{"formula": "Sc2Ge3TeO12", "sg": "No. 65", "case": "temperature: 300", "xc": "ML-r2SCAN meta-GGA", "mean lattice thermal conductivity with one isotope of each element at 300 K by the Boltzmann equation in r2SCAN [W/(m K)]": 20.7}
{"formula": "ZnHgAs4", "sg": "No. 14", "xc": "ML-r2SCAN+rVV10", "mean lattice thermal conductivity with one isotope of each element at 300 K by the Boltzmann equation in r2SCAN [W/(m K)]": 1.73}
{"formula": "Cr4BaSb2O12", "sg": "No. 87", "case": "at a temperature of 300 K", "xc": "ML-r2SCAN+U", "isotopically pure lattice thermal conductivity [W/(m K)]": 10.5}
{"formula": "GaIn5Ag2Rb2Cs2Te12", "sg": "No. 15", "case": "temperature: 300", "xc": "ML-r2SCAN meta-GGA", "mean lattice thermal conductivity with one isotope of each element at 300 K by the Boltzmann equation in r2SCAN [W/(m K)]": 0.240}
{"formula": "Tl2YCe3Na2S8", "sg": "No. 13", "case": "at a temperature of 300 K", "xc": "ML-r2SCAN+rVV10", "isotopically pure lattice thermal conductivity [W/(m K)]": 1.61}
{"formula": "ZrNBr", "sg": "No. 156", "case": "at a temperature of 300 K", "xc": "ML-r2SCAN+rVV10", "isotopically pure lattice thermal conductivity [W/(m K)]": 14.2}
{"formula": "HgSb2F12", "sg": "No. 2", "case": "at a temperature of 300 K", "xc": "ML-r2SCAN meta-GGA", "isotopically pure lattice thermal conductivity [W/(m K)]": 0.82}
{"formula": "Mg4Se3S", "sg": "Pmm2", "xc": "ML-r2SCAN+rVV10", "mean lattice thermal conductivity with one isotope of each element at 300 K by the Boltzmann equation in r2SCAN [W/(m K)]": 16.8}
{"formula": "YBS3O12", "sg": "C2/c", "case": "at 300 K", "xc": "ML-r2SCAN meta-GGA", "isotopically pure lattice thermal conductivity [W/(m K)]": 1.54}
{"formula": "RuBaTeO6", "sg": "No. 149", "case": "at a temperature of 300 K", "xc": "ML-r2SCAN meta-GGA", "isotopically pure lattice thermal conductivity [W/(m K)]": 5.0}
{"formula": "C3H7NO2S", "sg": "No. 19", "xc": "ML-r2SCAN meta-GGA", "mean lattice thermal conductivity with one isotope of each element at 300 K by the Boltzmann equation in r2SCAN [W/(m K)]": 1.39}
{"formula": "Ti3ZnO7", "sg": "No. 146", "case": "at a temperature of 300 K", "xc": "ML-r2SCAN meta-GGA", "isotopically pure lattice thermal conductivity [W/(m K)]": 4.1}
{"formula": "CuCoCs4Si2", "sg": "No. 1", "case": "temperature: 300", "xc": "ML-r2SCAN meta-GGA", "mean lattice thermal conductivity with one isotope of each element at 300 K by the Boltzmann equation in r2SCAN [W/(m K)]": 0.42}
{"formula": "Cs6Rb2Ca2As5Au5", "sg": "No. 2", "xc": "ML-r2SCAN+rVV10", "mean lattice thermal conductivity with one isotope of each element at 300 K by the Boltzmann equation in r2SCAN [W/(m K)]": 0.38}
{"formula": "SnTiPbO6", "sg": "No. 2", "xc": "ML-r2SCAN meta-GGA", "mean lattice thermal conductivity with one isotope of each element at 300 K by the Boltzmann equation in r2SCAN [W/(m K)]": 7.9}
{"formula": "NdYSc2O6", "sg": "Pm", "case": "at 300 K", "xc": "ML-r2SCAN meta-GGA", "isotopically pure lattice thermal conductivity [W/(m K)]": 3.3}
{"formula": "MoGaInBa31O37", "sg": "No. 74", "case": "at a temperature of 300 K", "xc": "ML-r2SCAN meta-GGA", "isotopically pure lattice thermal conductivity [W/(m K)]": 1.29}
{"formula": "MgSnAsP", "sg": "Pna21", "case": "at 300 K", "xc": "ML-r2SCAN meta-GGA", "isotopically pure lattice thermal conductivity [W/(m K)]": 14.6}
{"formula": "HgMgAgTlS4", "sg": "No. 82", "xc": "ML-r2SCAN meta-GGA", "mean lattice thermal conductivity with one isotope of each element at 300 K by the Boltzmann equation in r2SCAN [W/(m K)]": 0.74}
{"formula": "TlLu2Cs3F10", "sg": "No. 8", "xc": "ML-r2SCAN meta-GGA", "mean lattice thermal conductivity with one isotope of each element at 300 K by the Boltzmann equation in r2SCAN [W/(m K)]": 0.56}
{"formula": "arsenopyrite-type FeAsTe", "case": "temperature: 300", "xc": "ML-r2SCAN meta-GGA", "mean lattice thermal conductivity with one isotope of each element at 300 K by the Boltzmann equation in r2SCAN [W/(m K)]": 19.8}
{"formula": "BaLaGaO4", "sg": "P212121", "case": "at 300 K", "xc": "ML-r2SCAN meta-GGA", "isotopically pure lattice thermal conductivity [W/(m K)]": 1.98}
{"formula": "Al3Si4Sb3", "sg": "Pca21", "xc": "ML-r2SCAN+rVV10", "mean lattice thermal conductivity with one isotope of each element at 300 K by the Boltzmann equation in r2SCAN [W/(m K)]": 21.8}
{"formula": "rosiaite-type PbSb2O6", "case": "at a temperature of 300 K", "xc": "ML-r2SCAN meta-GGA", "isotopically pure lattice thermal conductivity [W/(m K)]": 5.6}
{"formula": "GaInFr2Te4", "sg": "No. 15", "case": "temperature: 300", "xc": "ML-r2SCAN+rVV10", "mean lattice thermal conductivity with one isotope of each element at 300 K by the Boltzmann equation in r2SCAN [W/(m K)]": 0.240}
{"formula": "Cd2Be3Se4S", "sg": "Cmc21", "case": "temperature: 300", "xc": "ML-r2SCAN+rVV10", "mean lattice thermal conductivity with one isotope of each element at 300 K by the Boltzmann equation in r2SCAN [W/(m K)]": 7.4}
{"formula": "Sn4ZnCa3K8", "sg": "No. 63", "xc": "ML-r2SCAN+rVV10", "mean lattice thermal conductivity with one isotope of each element at 300 K by the Boltzmann equation in r2SCAN [W/(m K)]": 0.61}
{"formula": "Cd3MnSb2Se2S5", "sg": "No. 9", "xc": "ML-r2SCAN+rVV10", "mean lattice thermal conductivity with one isotope of each element at 300 K by the Boltzmann equation in r2SCAN [W/(m K)]": 1.26}
{"formula": "CaGaON", "sg": "R3m", "case": "temperature: 300", "xc": "ML-r2SCAN meta-GGA", "mean lattice thermal conductivity with one isotope of each element at 300 K by the Boltzmann equation in r2SCAN [W/(m K)]": 23.3}
{"formula": "Sr6ScGaB6O18", "sg": "No. 148", "xc": "ML-r2SCAN meta-GGA", "mean lattice thermal conductivity with one isotope of each element at 300 K by the Boltzmann equation in r2SCAN [W/(m K)]": 2.78}
{"formula": "Lu3Gd5O12", "sg": "No. 148", "case": "at a temperature of 300 K", "xc": "ML-r2SCAN meta-GGA", "isotopically pure lattice thermal conductivity [W/(m K)]": 9.8}
{"formula": "CsGaTeS", "sg": "C2/c", "case": "at 300 K", "xc": "ML-r2SCAN meta-GGA", "isotopically pure lattice thermal conductivity [W/(m K)]": 0.75}